Surrogate-model predictions

crystal & theory & work of interfacial separation [J/m^2] \\
\hline
Y$_5$Ge$_3$(10$\bar{1}$0) [P6$_3$/mcm] on HoTe(100) [Fm$\bar{3}$m] & estimated r²SCAN+rVV10 & 1.55 \\
P21/m Ta2Se3(10-1) on P-3m1 TiTe2(0001) & estimated r²SCAN+rVV10 & 0.32 \\
OsP$_2$(001) [Pnnm] on LaInO$_3$(110) [Pnma] & estimated r²SCAN+rVV10 & 2.02 \\
P-6m2 MoP(0001) on P42/mnm RuO2(101) & estimated r²SCAN+rVV10 & 4.45 \\